Machine-learning estimates, not calculations

crystal & symmetry & case & theory & remark & result \\
\hline
zinc-blende InP & F-43m & Cd on In's site next to interstitial vanadium (V, which isn't a vacancy) & ML-estimated HSE06 & shallow levels aren't counted & transition level above valence band (+1/0) 1.03 eV \\
rutile SnO2 & P42/mnm & S on O's site next to Y on Sn's site & estimated HSE06 & shallow levels aren't counted & transition level above valence band (+1/-1) 1.85 eV \\
o-HfO$_{2}$ & Pca2$_{1}$, No. 29 & K–Si complex ($\mathrm{K_{i}}$–$\mathrm{Si_{O}}$) & surrogate HSE06 & shallow levels aren't counted & transition level above valence band (+7/+5) 2.02 eV \\
β-Ga$_{2}$O$_{3}$ & C2/m, No. 12 & Na–La complex ($\mathrm{Na_{Ga}}$–$\mathrm{La_{Ga}}$) & ML-predicted HSE06 & shallow levels aren't counted & transition level above valence band (0/-1) 1.37 eV \\
c-Si & - & H–Cu complex ($\mathrm{H_{i}}$–$\mathrm{Cu_{i}}$) & ML-estimated HSE06 & shallow levels aren't counted & transition level above valence band (+2/0) 0.04 eV \\
cubic BN & - & vacancy–In complex ($\mathrm{v_{N}}$–$\mathrm{In_{B}}$) & estimated HSE06 & shallow levels aren't counted & transition level above valence band (+3/+2) 0.4 eV \\
ZrHfO$_{4}$ & Pc, No. 7 & Y–Ge complex ($\mathrm{Y_{Zr}}$–$\mathrm{Ge_{Zr}}$), an ordered alloy & ML-HSE06 & shallow levels aren't counted & transition level above valence band (0/-1) 0.88 eV \\
monoclinic ZrO$_{2}$ & P2$_{1}$/c, No. 14 & Cu–vacancy complex ($\mathrm{Cu_{i}}$–$\mathrm{v_{Zr}}$) & estimated HSE06 & shallow levels aren't counted & transition level above valence band (-2/-3) 3.51 eV \\